Neural-network predictions (not simulated directly).

compound, symmetry, system, theory, remark, result
Hf3Si, I-4, -, ML-r2SCAN meta-GGA, -, estimated band-gap energy 0.00 eV
amorphous Zn49Mg47W4 oxide, -, -, ML-r2SCAN+rVV10, a learned potential made the glass, elastic modulus (E) 104 GPa
Te0.49Ge0.31S0.12Sb0.08 glass, -, -, ML-r2SCAN+rVV10, a learned potential made the glass, mass density ρm 5.17 g/cm^3
AlxGa1−xN (x = 0.625)/In0.0625Al0.3125Ga0.625N heterojunction on GaN(0001), -, -, ML-HSE06+SOC, this method failed a lab check, conduction-band edge of In0.0625Al0.3125Ga0.625N above that of Al0.625Ga0.375N -0.59 eV
GaLu4Te3(100) surface, Pm-3m, -, ML-RPBE, -, RPBE-calculated hydrogen adsorption energy ΔE_H* -0.03 eV
Pd3Te4(001) surface, C2/m, -, ML-DFT-LDA, -, work function Φ 5.02 eV
Ga2S3, Cc, gallium-site tin, ML-HSE06 hybrid DFT, further charges may be stable, charge-state transition level (0/-) referenced to the VBM 1.93 eV
CaCsF6Sc, Imma, -, ML-r2SCAN meta-GGA, -, electron effective mass 4.0 m_e